Estimates, from a fitted model

# ML-estimated phonon thermal conductivity [W/(m K)]; ML-estimated enthalpy of formation [eV/atom]; ML-estimated thermal conductivity λ [W/(m K)]; ML-estimated Debye temperature [K]
barium lanthanum phosphide Ba3La3P5: 1.42, -1.48, 1.24, 246
PbTe0.56Se0.44: 1.42, -0.41, 1.29, 165
CdNb2Te4O2: 1.75, -1.08, 1.21, 181
CeGe2Pt2: 3.02, -0.93, 12.8, 215
iron rhodium selenide FeRh2Se4: 4.37, -0.44, 2.07, 242
potassium sodium nickel selenide K0.95Na0.05Ni2Se2: 1.85, -0.62, 2.53, 206
Ce3Y9Al2NiS22: 1.66, -2.14, 1.14, 321
InPSSe3: 1.47, -0.42, 1.33, 189
RhInRu2 intermetallic: 9.2, -0.08, 31.2, 331
lanthanum iron tin antimonide La0.89Fe3.7Sn0.3Sb12.02: 1.42, -0.22, 1.62, 303
BaCo4Sb12 skutterudite: 2.91, -0.25, 2.95, 289
NiSb2S: 3.04, -0.32, 11.0, 255
As2P3S8Tl: 1.12, -0.32, 1.16, 188
FeSb2O (Im-3): 3.98, -0.66, 5.5, 253
SnBi3AlTe7: 0.497, -0.31, 0.54, 156
tin iron telluride SnFe2Te4: 1.31, -0.21, 1.53, 172
strontium gallium arsenide SrGa2As2: 4.63, -0.76, 4.14, 292
europium zinc bismuth phosphide Eu9Zn5Bi15P4: 0.88, -0.66, 3.49, 149
potassium lithium tantalum arsenide K7Li3TaAs5: 0.78, -0.66, 1.03, 196
GeSbTe3: 0.75, -0.13, 0.69, 174
Bi2SeI: 0.72, -0.30, 0.62, 129
Ge2TeS: 1.20, -0.24, 1.02, 201
InSe3Si: 2.01, -0.59, 1.32, 200
Gd1.49Sc2.51S6: 2.79, -2.25, 1.65, 337
potassium magnesium tin arsenide K3MgSnAs3: 0.94, -0.57, 1.14, 205
TiSeO: 3.83, -2.18, 4.20, 298
strontium antimonide SrSb: 1.59, -1.07, 1.82, 213
Cu0.01Bi2Te2.5Se0.5 (R-3m): 0.81, -0.20, 1.00, 159
Ca2H3Br: 4.39, -1.07, 3.48, 408
potassium aluminum telluride KAlTe2: 1.21, -0.96, 1.21, 172
Pr0.9Fe3.97Ge0.03S12: 5.6, -0.69, 3.81, 417
GeBi2O4: 1.08, -1.45, 1.43, 258